Estimates, from a fitted model

# ML-estimated melting point [K]; ML-estimated ΔH_f [eV/atom]
SrB2 2100, -0.27
BiCs3Se3 970, -1.11
Tl0.05Na1.94Te 1200, -1.02
CdSb2 720, -0.03
AgVCs2Se4 1000, -0.94
Li2Te3Mo3O16 990, -1.72
Tl2Nd3K9I18Br2 810, -1.58
AlPd0.05Pt0.95 1800, -1.03
LuBr3 1200, -2.12
Rh3Bi2LiS 1100, -0.43
Ru3S 1500, -0.16
In5Cu0.27Ag0.73S8 1300, -0.68
CuZrRbO3 1500, -2.47
CsCd2 560, -0.13
P63/mmc BaTl2 990, -0.42
BaSe0.5O1.46 1500, -2.40
Ag2ICl 670, -0.45
Ga2P 890, -0.30
Pd3CeSi 1500, -0.89
BiCu2RbS3 960, -0.59
Ce3Pt2 1500, -0.98
Zn4Mn 960, -0.08
Re2Pr 2200, -0.02
Sn9Ru8Lu26 1600, -0.67
KMg2 690, 0.01
MgLa4P4S 2000, -1.75
Hf11Ga9.6Si0.4 1900, -0.57
BiCr 1200, 0.04
B1.1Ir0.4Rh0.6 1700, -0.36
Im-3m BSc 2200, -0.77